Calculated results with some random noise added

compound & case & functional & reaction energy gain for N_O(+2) + Cu_i(+2) → N_O–Cu_i(+4) [eV] \\
\hline
monoclinic HfO2 & Cu_i interstitial beside N substituting for O & approximate HSE06 & -0.54 \\